A machine-learned model estimated all of the following values to approximate the stated functional; they are not calculations or measurements. Some random noise has been added.

Based on ML-predicted HSE06 hybrid DFT, the pair binding energy for neutral defects (isolated defects minus complex) for the Ag$_{i}$-Cl$_{F}$ associate in CaF$_2$ (calcium difluoride) (Fm$\bar{3}$m, #225) is estimated at -0.50 eV.
For reference, the ML-predicted HSE06 hybrid DFT association energy for neutral pair from neutral constituents (positive if bound) for a complex of the Mn interstitial and the Hf interstitial in cubic boron arsenide (No. 216) is about 1.2 eV.
Note that the ML-predicted HSE06 hybrid DFT E_bind (positive = bound) for neutral pair from neutral constituents for a Cu–Sc defect pair (Cu_{Al}–Sc_{i}) in θ-Al2O3 is 8.7 eV.
Going by ML-predicted HSE06 hybrid DFT, the binding energy (positive if they attract) (between neutral defects) for interstitial S next to interstitial W in monoclinic HfO2 (P21/c) should be about 3.48 eV.
Within the ML-predicted HSE06 hybrid DFT approximation, the complex binding energy for neutral pair from neutral constituents (energy released on pairing) for the P_Zn–Mn_i pair in zinc telluride takes the value about 2.7 eV.
The ML-predicted HSE06 hybrid DFT prediction for the binding energy of the complex (neutral pair from neutral constituents, positive means attraction) of the P(C)–Sn(Si) pair in 4H-silicon carbide (P63mc, #186) is 1.20 eV.
Within ML-predicted HSE06 hybrid DFT, the binding energy for neutral defects (positive = bound) for the Al–O complex (Al<sub>Ga</sub>–O<sub>As</sub>) in GaAs comes to 0.9 eV.
